Learned estimates of DFT results for known or invented materials.

With ML-r²SCAN, we obtain for Mg₁₅Pd₅O₁₂ in No. 55 a bulk resistivity at room temperature of 25.0 micro-ohm cm.
With ML-GGA-PBEsol, we obtain for MgPt₂Sn₂ in No. 12 a bulk resistivity at room temperature of 12.3 micro-ohm cm.
Calculations on Lu₁₄Zr₂₁Co₃Rh in No. 13 with ML-r²SCAN yield a bulk resistivity at room temperature of 181 micro-ohm cm.
Calculations on La₄Y₃Mg₂In₅ in No. 2 with ML-r²SCAN yield a bulk resistivity at room temperature of 154 micro-ohm cm.
With ML-GGA-PBEsol, we obtain for Ti₃CBr₂ in No. 71 a bulk resistivity at room temperature of 64 micro-ohm cm.
Calculations on Cu5Pt in P-3m1 with ML-GGA-PBEsol yield a bulk resistivity at room temperature of 3.02 micro-ohm cm.
With ML-r²SCAN, we obtain for Mg₆IrAg₅ in No. 8 a bulk resistivity at room temperature of 8.1 micro-ohm cm.
Calculations on Pd7GaAs2 in I4/mmm with ML-r²SCAN yield a bulk resistivity at room temperature of 20.4 micro-ohm cm.
With ML-r²SCAN, we obtain for Zr2TaGaBiSb in P4/nmm a bulk resistivity at room temperature of 33.1 micro-ohm cm.
Calculations on MgPt₃Sc₃ in No. 148 with ML-r²SCAN yield a bulk resistivity at room temperature of 62 micro-ohm cm.
With ML-r²SCAN, we obtain for Cs₂C₁₄Te₃ in No. 1 a bulk resistivity at room temperature of 17.4 micro-ohm cm.
Calculations on Ti₃Zn₇ in No. 12 with ML-r²SCAN yield a bulk resistivity at room temperature of 48 micro-ohm cm.
Calculations on W₅NbB₂ in No. 140 with ML-r²SCAN yield a bulk resistivity at room temperature of 20.7 micro-ohm cm.
With ML-r²SCAN, we obtain for SrCuBi in P63/mmc a bulk resistivity at room temperature of 53 micro-ohm cm.
Calculations on Hf₄Ta₃Pb₃W₈ in No. 107 with ML-r²SCAN yield a bulk resistivity at room temperature of 27.6 micro-ohm cm.
Calculations on Mg₂Ge₄Te₅Pd₃ in No. 44 with ML-PBEsol + SOC yield a bulk resistivity at room temperature of 67 micro-ohm cm.